Calculated results with some random noise added

approximate hybrid DFT (HSE06) predicts that Ge on La's site next to Si on La's site in hexagonal La2O3 (space group P-3m1) (remark: some electrons of Ge_La–Si_La(-4) may be the host's own; Ge_La–Si_La(-4) may not be converged; the host may rearrange around Ge_La–Si_La(-4)) has a binding energy of the complex (> 0 is attractive) for (Ge_La–Si_La)⁴⁻ formed from Ge_La³⁻ + Si_La¹⁻ of -0.46 eV.
approximate hybrid DFT (HSE06) predicts that the Mg–vacancy complex (Mg_Ga–Vac_P) in zinc-blende GaP (remark: v_P can rearrange into a lower defect) has a binding energy of the complex (> 0 is attractive) for (Mg_Ga–Vac_P)⁰ formed from Mg_Ga¹⁻ + Vac_P¹⁺ of 1.23 eV.
approximate hybrid DFT (HSE06) predicts that C on O's site next to Si on Hf's site in monoclinic HfO2 (space group P21/c) has a trap depth Ec − Et (4+/3+) of 2.97 eV.
approximate hybrid DFT (HSE06) gives interstitial Na (Na_i) diffusion in zinc-blende ZnS (space group F-43m, no. 216) (q = +1) an energy barrier for three-dimensional migration of 0.44 eV.
approximate hybrid DFT (HSE06) predicts that the Al–B complex (Al_B–B_N) in hexagonal BN (remark: Al_B–B_N(+3) may not be converged) has a trap level Et − Ev (3+/2+) of 0.94 eV.
approximate hybrid DFT (HSE06) gives interstitial Ta (Ta_i) diffusion in θ-Al2O3 (space group C2/m, no. 12) (q = +2, unpaired electrons: 1) a [0 0 1] migration barrier of 1.76 eV.
approximate hybrid DFT (HSE06) gives In on Ga's site next to interstitial O in beta-Ga2O3 (space group C2/m) (remark: the host may rearrange around In_Ga–O_i(+2)) a trap level Et − Ev (2+/1+) of 0.3 eV.
approximate DFT (r2SCAN) gives interstitial S (S_i) diffusion in rutile GeO2 (space group P4_2/mnm, no. 136) (q = 0) a [0 0 1] migration barrier of 0.76 eV.
approximate hybrid DFT (HSE06) predicts that the Si–Zr complex (Si_Sc–Zr_Sc) in C-type Sc2O3 has a trap level Et − Ev (1−/2−) of 5.22 eV.
approximate hybrid DFT (HSE06) predicts that the Ga–W complex (Ga_Hf–W_Hf) in ZrHfO4 (space group Pc, no. 7) (an ordered alloy) (remark: some electrons of Ga_Hf–W_Hf(-4) may be the host's own; a level of Ga_Hf–W_Hf may be missing) has a trap level Et − Ev (2−/4−) of 5.72 eV.
approximate hybrid DFT (HSE06) gives the B–C complex (B_Si–C_N) in β-Si3N4 (space group P6_3/m, no. 176) a trap level Et − Ev (1−/2−) of 3.06 eV.
approximate hybrid DFT (HSE06) gives La on Zr's site next to N on O's site in monoclinic ZrO2 (space group P21/c) (remark: the host may rearrange around La_Zr–N_O(+6); La_Zr–N_O(+6) may not be converged; the host may rearrange around La_Zr–N_O(+5); La_Zr–N_O(+5) may not be converged) a trap level Et − Ev (6+/5+) of -0.14 eV.
approximate hybrid DFT (HSE06) predicts that a Ge-vacancy complex (Ge_C–Vac_C) in cubic diamond (C) has a trap depth Ec − Et (1−/2−) of 2.86 eV.
approximate hybrid DFT (HSE06) gives the Al–La complex (Al_Si–La_Hf) in HfSiO4 (space group I4_1/amd, no. 141) (remark: Al_Si–La_Hf can rearrange into a lower defect) a binding energy of the complex (> 0 is attractive) for Fermi level at the conduction band minimum of -0.85 eV.
approximate hybrid DFT (HSE06) gives C on Si's site next to C on Si's site in 4H-SiC (space group P63mc) a binding energy of the complex (> 0 is attractive) for (C_Si–C_Si)¹⁺ formed from C_Si⁰ + C_Si⁰ + h⁺ of 0.35 eV.
approximate hybrid DFT (HSE06) predicts that Sn on Ga's site next to Zn on Ga's site in InGaZnO4 (space group P2/m) (an ordered alloy) has a binding energy of the complex (> 0 is attractive) for neutral defects of 2.8 eV.